Estimated by a model fitted to DFT

Formula, Theory, Remark, Work of separation W_sep [J/m2]
V(110) coating on Mo₂N(001), surrogate r2SCAN+rVV10, "this method has passed no lab check, and failed one on pairs that react", 4.98
P63/mmc V2AlC(0001) on Pm-3m NiAl(110), surrogate r2SCAN+rVV10, -, 4.48
WSi₂(001) on WSe₂(0001), surrogate r2SCAN+rVV10, this method failed a lab check: work of separation, 0.51
ZrTe(101̄0) on NbGe₂(101̄1), surrogate r2SCAN+rVV10, -, 1.08
ScNi₂(100) on Ga₃PO₇(112̄0), surrogate r2SCAN+rVV10, this method failed a lab check: work of separation, 4.1
CuInS₂(101) on NaRhO₂(0001), surrogate r2SCAN+rVV10, -, 0.77
Ag(100) on hexagonal Si₃N₄(101̄0), surrogate r2SCAN+rVV10, this method failed a lab check: work of separation, 1.51
Tc(0001) on Rh(100), surrogate r2SCAN+rVV10, -, 5.31
Pt₃Te₄(0001) on K₂SnCl₆(100), surrogate r2SCAN+rVV10, this method failed a lab check: work of separation, 0.16
Fe(110) coating on TiSi-terminated Ti₅Si₃(0001), surrogate r2SCAN+rVV10, "this method has passed no lab check, and failed one on pairs that react", 4.14
P6322 Ni3N(11-21) on Pm-3m MgAu(110), surrogate r2SCAN+rVV10, -, 2.78
TaSi₂(101̄0) on PbF₂(110), surrogate r2SCAN+rVV10, this method failed a lab check: work of separation, 1.3
Ti(0001) on CoSi₂(110), surrogate r2SCAN+rVV10, -, 4.84
YGe₃(010) on Nb₃Te₄(101̄0), surrogate r2SCAN+rVV10, -, 1.53
CuAu(101) coating on PdCoO₂(011̄2), surrogate r2SCAN+rVV10, "this method has passed no lab check, and failed one on pairs that react", 1.8
In(101) on WSi₂(110), surrogate r2SCAN+rVV10, -, 1.85
I4/mmm Y2BiO2(103) on Fm-3m HfB12(100), surrogate r2SCAN+rVV10, -, 1.75
AgAlS₂(101) on NaInSe₂(101̄4), surrogate r2SCAN+rVV10, -, 0.4
RuO₂(101) on Mo₂B(101), surrogate r2SCAN+rVV10, -, 3.92
I4/mmm NbGa3(001) on P-421m BaSe3(001), surrogate r2SCAN+rVV10, this method failed a lab check: work of separation, 1.57
Sn(101) on Hf(101̄1), surrogate r2SCAN+rVV10, -, 3.1
Sn(100) coating on B-terminated W₂B(001), surrogate r2SCAN+rVV10, "this method has passed no lab check, and failed one on pairs that react", 1.73
ZrTe₅(010) on Lu(101̄1), surrogate r2SCAN+rVV10, -, 2.18
hexagonal C(0001) on NiGe(001), surrogate r2SCAN+rVV10, -, 0.39
AuZn(110) on HgCdTe₂(100) [zincblende (110)], surrogate r2SCAN+rVV10, this method failed a lab check: work of separation, 1
HfMo₂(111) on Pt₃Si(110), surrogate r2SCAN+rVV10, -, 5.47
Fm-3m ZrB12(100) on Pnma Nb2C(100), surrogate r2SCAN+rVV10, -, 4.51
Fm-3m RbH(110) on P212121 Ag2GeO3(001), surrogate r2SCAN+rVV10, -, 1.33
V(110) on IrO2(100) (rutile structure), surrogate r2SCAN+rVV10, "this method has passed no lab check, and failed one on pairs that react", 5.95
I4/mmm MoSi2(001) on Pbcn Mo2C(111), surrogate r2SCAN+rVV10, -, 4.19
MnIr(112) on Ir₃Si(001), surrogate r2SCAN+rVV10, -, 4.86
cubic TaN(100) on NbIr₃(100), surrogate r2SCAN+rVV10, -, 4.45